Estimates, from a fitted model

For each compound: ML-estimated atomic volume [Å³]; ML-estimated enthalpy of formation [eV/atom]
F₂K₃NpO₆ | 16.3 -2.1
Ni₅U | 13.2 -0.25
Ag₂NpNaSO₇ | 14.0 -1.8
IPu2S10 | 25 -0.9
Gd₂Co₁₄Si₃U₃ | 13.9 -0.45
In0.25Th0.75 | 31 -0.27
La₂Cu₂O₂US | 18.1 -2.1
UB₂Ir₂.₉₅Rh₀.₀₅ | 13.3 -0.56
HgUO₄ | 15.1 -2.3
ThAu4 | 19.9 -0.51
Gd9NpFe3Br12 | 29 -1.5
PuH₂ | 12.6 -0.61
Pa₆V₁₂Br₁₇ | 24 -1.1
In2NpPd5 [I4/mmm] | 17.5 -0.65
NpNa₄I₇O₉ | 23 -1.4
IrTh₂C₂ | 18.2 -0.75
U5Co4Si10 | 16.3 -0.59
U0.8Ce0.2 | 23 -0.04
Ni₃Pu₄Ca | 22 -0.25
Tl₂UCu₃S₅ | 22 -0.76
UK₂Br₄O₂ | 29 -2.2
PuGe₂Rh₂ | 17.4 -0.8
UPo | 31 -0.67
UIr₂.₈₈Rh₀.₁₂ | 16.4 -0.63
SiEuNp₂O₈ | 13.3 -3.5
Ni₆Th | 13.6 -0.32